Y6SbTa3S2 (C2/m, No. 12); ML-r2SCAN meta-GGA; Re εr at 633 nm wavelength: 3.5